Estimated by a model fitted to DFT

We ran ML-estimated HSE06 on Ca on Hf's site next to interstitial K in HfO2 (Pca21) and found that its E_bind (Fermi level at the conduction band minimum, > 0 is attractive) is 0.22 eV.
We ran ML-HSE06 on the complex formed by substitutional oxygen on the carbon site and substitutional tin on the silicon site (OC–SnSi) in 4H-silicon carbide (P6_3mc) and found that its E_bind (Fermi level in the middle of the gap, > 0 is attractive) is 0.37 eV.
We ran ML-estimated HSE06 on the complex formed by a substitutional tellurium impurity and copper at an interstitial site (Te_Si–Cu_i) in silicon-I and found that its E_bind (Fermi level at the valence band maximum, > 0 is attractive) is -0.7 eV.
We ran surrogate HSE06 on Ca on B's site next to Zr on B's site in h-BN (P63/mmc) and found that its E_bind (Ca_B[−] + Zr_B[0] ⇌ (Ca_B–Zr_B)[−], > 0 is attractive) is 0.96 eV.
When the complex formed by substitutional germanium on the aluminum site and substitutional hafnium on the aluminum site (GeAl–HfAl) in theta-alumina is calculated with ML-predicted HSE06, the E_bind (Ge_Al[−] + Hf_Al[+] ⇌ (Ge_Al–Hf_Al)[0], > 0 is attractive) is 1.15 eV.
We ran surrogate HSE06 on the complex formed by substitutional aluminum on the gallium site and substitutional selenium on the nitrogen site (AlGa–SeN) in wurtzite gallium nitride (P6_3mc) and found that its E_bind (neutral defects, > 0 is attractive) is -0.09 eV.
We ran ML-predicted HSE06 on the complex formed by a substitutional tin impurity and lithium at an interstitial site (Sn_C–Li_i) in diamond (carbon) and found that its E_bind (Sn_C[0] + Li_i[−] ⇌ (Sn_C–Li_i)[−], > 0 is attractive) is 2.39 eV.
When Lu on Hf's site next to Mg on Hf's site in HfZrO4 (Pc) (an ordered alloy) is calculated with ML-estimated HSE06, the E_bind (Lu_Hf[−] + Mg_Hf[0] ⇌ (Lu_Hf–Mg_Hf)[−], > 0 is attractive) is 0.74 eV.
We ran ML-HSE06 on the complex formed by substitutional arsenic on the oxygen site and sodium at an interstitial site (As_O–Na_i) in alpha-quartz silica and found that its E_bind (As_O[0] + Na_i[+] ⇌ (As_O–Na_i)[+], > 0 is attractive) is 0.33 eV.
We ran ML-predicted HSE06 on F on O's site next to Mg on Sn's site in α-SnO (P4/nmm) and found that its E_bind (Fermi level in the middle of the gap, > 0 is attractive) is 0.4 eV.
When the complex formed by substitutional copper on the gallium site and substitutional sodium on the gallium site (CuGa–NaGa) in monoclinic gallium oxide is calculated with ML-HSE06, the E_bind (Fermi level at the conduction band minimum, > 0 is attractive) is -1.35 eV.
When the complex formed by substitutional scandium on the aluminum site and lithium at an interstitial site (Sc_Al–Li_i) in wurtzite aluminum nitride is calculated with ML-estimated HSE06, the E_bind (Sc_Al[0] + Li_i[+] ⇌ (Sc_Al–Li_i)[+], > 0 is attractive) is 0.18 eV.